Rough figures, taken from calculations and perturbed at random

| compound | system | method | pair binding energy for P(Si)^{+} + H(i)^{+} → (P(Si)-H(i))^{2+} (positive means attraction) [eV] |
|---|---|---|---|
| c-Si | H(i)-P(Si) | approximate HSE | -0.18 |